Estimates for ideal, clean interfaces

Within ML-predicted r2SCAN+rVV10, a film of Pnma titanium monosilicide (110) on Pm-3n Nb3Au (100) is found to have an ideal work of separation (W_sep) of 3.77 J m⁻².

Within ML-predicted r2SCAN+rVV10, a film of Pm-3m trinickel silicide (110) on Pm-3n tungsten (100) is found to have an ideal work of separation (W_sep) of 5.7 J m⁻².

Within ML-predicted r2SCAN+rVV10, a film of Pnma nickel germanide (101) on Fd-3m HfMo2 (110) is found to have an ideal work of separation (W_sep) of 4.12 J m⁻².

Within ML-predicted r2SCAN+rVV10, a film of I-43m Pd16S7 (110) on Fm-3m sodium iodide (110) (remark: this method failed a lab check: work of separation) is found to have an ideal work of separation (W_sep) of 0.86 J m⁻².

a film of Pnma Pd3B (001) on P2_1/c molybdenum dioxide (10-1) was studied in ML-predicted r2SCAN+rVV10, where its ideal work of separation (W_sep) equals 1.28 J m⁻².

I4/mmm HfH2(101) on P42/mnm MnF2(101) was studied in ML-predicted r2SCAN+rVV10 (remark: this method failed a lab check: work of separation), where its ideal work of separation (W_sep) equals 1.56 J m⁻².

Within ML-predicted r2SCAN+rVV10, a film of P6_3/mmc Pt2B (10-10) on Fddd titanium digermanide (111) is found to have an ideal work of separation (W_sep) of 2.5 J m⁻².

P4/nmm InBi(001) on Fm-3m Pt(111) was studied in ML-predicted r2SCAN+rVV10, where its ideal work of separation (W_sep) equals 1.72 J m⁻².